Estimates, from a fitted model

compound | ML-estimated isotropic shear modulus [GPa]
S0.8Ar0.2 | 5.9
Ca6Y6Al4O21 | 79
W0.9Ru0.1 (space group Im-3m, #229) | 153
Ti2Pr2O7 | 82
GaRb | 6.8
MoC | 238
In4GaAgS8 | 20.7
SnInNd3 | 30.5
Sr0.97Ce0.03 | 5.6
Mo2FeCs2H12O14 | 9.9
FeIn2 | 38.4
Fe4Si1.99Sb10.01 | 55
BeAs2 | 49.1
SrCo1.58Ni0.42As2 | 36.3
Fe0.3Co3.7 | 78
MgGe2 | 27.1
Mn4O3 | 54
ZnNaCl3 (space group Pnma, #62) | 8.9
CoB2 | 136
Al0.8Br1.264Pt5.056W0.88 | 49.3
Cd2Si | 33.3
PrKO | 11.7
H4O24 (space group Cmcm, #63) | 6.4